Machine-learning estimates, not calculations

surrogate r²SCAN+rVV10 run on orthorhombic Ag₂SO₄(001) covered by hexagonal Ba₄Ta₂O₉(0001) finished: interface separation energy = 0.71 J/m2
surrogate r²SCAN+rVV10 run on orthorhombic LaScO₃(001) covered by monoclinic Pt₃Si(101̄) (remark: this method failed a lab check: work of separation) finished: interface separation energy = 1.76 J/m2
surrogate r²SCAN+rVV10 run on orthorhombic ZrGeTe₄(010) covered by cubic BaSnO₃(110) finished: interface separation energy = 0.46 J/m2
surrogate r²SCAN+rVV10 run on tetragonal CdZnTe₂(100) [zincblende (110)] covered by cubic LaPt₂(110) (remark: this method failed a lab check: work of separation) finished: interface separation energy = 1.22 J/m2